Rough figures, taken from calculations and perturbed at random

compound, case, theory, energy gain upon C_O(-2) + Ta_Hf(+1) → C_O–Ta_Hf(-1) [eV]
monoclinic HfO2, one C atom in place of a host O atom next to one Ta atom in place of a host Hf atom, approximate HSE06, 1.53